Learned estimates of DFT results for possibly hypothetical materials.

We ran ML-r2SCAN+rVV10 with HSE06 band edges on Pm-3m NiAl(110) on Fm-3m Xe(110) (remark: this method failed a lab check) and found that its electron barrier is 3.61 eV.
When Ac2CuPdO6 in P21/c is calculated with ML-r2SCAN+U, the energy of formation is -2.29 eV per atom.
We ran ML-r2SCAN+rVV10 with HSE06 band edges on RuAl(110) on rock salt-structured BaO(110) and found that its electron barrier is 0.51 eV.
When the Al2O3/Tl3Co interface, with 7 O/nm² at the interface is calculated with ML-r²SCAN (remark: a learned potential made the glass; this method failed a lab check), the effective work function is 4.92 eV.
When orthorhombic Sc2VO4(AsO4) in P222 is calculated with ML-B3LYP, the predicted band gap is 4.86 eV.
We ran ML-r²SCAN on the ZrO2/crystalline W3Ag interface, with 7 O/nm² at the interface (remark: a learned potential made the glass) and found that its unrelaxed work of separation is 2.59 J/m².
When Nb3Pb on amorphous SiO2 is calculated with ML-r²SCAN (remark: a learned potential made the glass; this method failed a lab check), the effective work function is 4.22 eV.
We ran ML-r²SCAN on a (210) slab of cubic Ni16Ag6As7 in Fm-3m and found that its work function is 4.61 eV.
When R-3c TeO3(01-12) on Cmc21 Si2N2O(010) is calculated with ML-r2SCAN+rVV10 with HSE06 band edges, the valence offset (film less substrate) is -1.20 eV.
We ran ML-r2SCAN+rVV10 on BaH2(011) (Pnma) on CuI(110) (F-43m) (remark: this method failed a lab check) and found that its work of separation is 0.89 J/m².
We ran ML-G0W0 with spin-orbit coupling on monoclinic PtIBr3 in Cc and found that its predicted band gap is 1.68 eV.
We ran ML-r²SCAN on Pd3Zn in Fm-3m and found that its energy of formation is -0.33 eV per atom.
We ran ML-r²SCAN on Cd(IO3)2 in P21/c and found that its static permittivity is 9.7.
We ran ML-r²SCAN on a (30-31) slab of hexagonal HfLa3 in P6_3/mmc and found that its surface energy is 0.85 J/m².
When the CrSbSe3 homobilayer is calculated with ML-r2SCAN+rVV10 (remark: this method failed a lab check), the work of separation is 0.314 J/m².
We ran ML-GGA-PBEsol on triclinic Ca2Ti6ZnSiO12 in P-1 and found that its energy of formation is -2.78 eV per atom.